These calculated values have been blurred a little, so none is exact

approximate HSE06 hybrid DFT gives a pair made of substitutional Mg on the Si site and substitutional Mg on the Si site (Mg_Si–Mg_Si) in α-quartz O2Si (remark: Mg_Si–Mg_Si can rearrange into a lower defect) an ε(-/0) − E_v of 3.22 eV.
approximate HSE06 hybrid DFT predicts that interstitial As diffusion in GeO2 (P42/mnm) (rutile, +3 charge state) has an E_mig along [0 1 0] of 2.17 eV.